film of a-Lu0.7Zr0.3O1.65 on Si; ML-r2SCAN with hybrid band edges (remark: a learned potential made the glass; this method failed a lab check); conduction band offset E_c(insulator) − E_c(semiconductor) 1.7 eV
film of a-YO0.91N0.39 on GaP; ML-r2SCAN with hybrid band edges (remark: a learned potential made the glass; this method failed a lab check); conduction band offset E_c(insulator) − E_c(semiconductor) 0.5 eV
film of a-Hf0.8Sc0.2O1.9 on Si; ML-r2SCAN with hybrid band edges (remark: a learned potential made the glass; this method failed a lab check); conduction band offset E_c(insulator) − E_c(semiconductor) 1.5 eV
film of a-Lu0.6Ga0.4O1.5 on 4H-SiC; ML-r2SCAN with hybrid band edges (remark: a learned potential made the glass; this method failed a lab check); conduction band offset E_c(insulator) − E_c(semiconductor) -0.2 eV
film of a-Al2O3 on Si3Ge; ML-r2SCAN with hybrid band edges (remark: a learned potential made the glass; this method failed a lab check); conduction band offset E_c(insulator) − E_c(semiconductor) 1.9 eV
film of a-Ba0.6Al0.4O1.2 on InGaAs2; ML-r2SCAN with hybrid band edges (remark: a learned potential made the glass; this method failed a lab check); conduction band offset E_c(insulator) − E_c(semiconductor) 2.5 eV
film of a-Ti0.7Zr0.3O2 on InAs; ML-r2SCAN with hybrid band edges (remark: a learned potential made the glass; this method failed a lab check); conduction band offset E_c(insulator) − E_c(semiconductor) 2.1 eV
film of a-Hf0.9Ge0.1O1.9 on GaN; ML-r2SCAN with hybrid band edges (remark: a learned potential made the glass; this method failed a lab check); conduction band offset E_c(insulator) − E_c(semiconductor) 1.9 eV
film of a-Ca0.5P0.5O1.07N0.12 on 4H-SiC; ML-r2SCAN with hybrid band edges (remark: a learned potential made the glass; this method failed a lab check); conduction band offset E_c(insulator) − E_c(semiconductor) 1.9 eV
film of a-Al0.9Pr0.1O1.5 on InGaAs2; ML-r2SCAN with hybrid band edges (remark: a learned potential made the glass; this method failed a lab check; 4f levels left out); conduction band offset E_c(insulator) − E_c(semiconductor) 3.1 eV
amorphous Hf0.7Ti0.3O2 on 4H-SiC; ML-r2SCAN with hybrid band edges (remark: a learned potential made the glass; this method failed a lab check); conduction band offset E_c(insulator) − E_c(semiconductor) 0.3 eV
film of a-In0.9Mg0.1O1.45 on Si; ML-r2SCAN with hybrid band edges (remark: a learned potential made the glass; this method failed a lab check); conduction band offset E_c(insulator) − E_c(semiconductor) -1.4 eV
film of a-Si0.7Zr0.3O1.45N0.36 on 4H-SiC; ML-r2SCAN with hybrid band edges (remark: a learned potential made the glass; this method failed a lab check); conduction band offset E_c(insulator) − E_c(semiconductor) 1.5 eV
film of a-Ti0.6Al0.4O1.8 on GaN; ML-r2SCAN with hybrid band edges (remark: a learned potential made the glass; this method failed a lab check); conduction band offset E_c(insulator) − E_c(semiconductor) 1.1 eV
amorphous B0.6Al0.4O0.91N0.39 on monolayer WSe2; ML-r2SCAN with hybrid band edges (remark: a learned potential made the glass; this method failed a lab check); conduction band offset E_c(insulator) − E_c(semiconductor) 1.9 eV
amorphous Nb2Zr2O9 on Ga2AsP; ML-r2SCAN with hybrid band edges (remark: a learned potential made the glass; this method failed a lab check); conduction band offset E_c(insulator) − E_c(semiconductor) 0.5 eV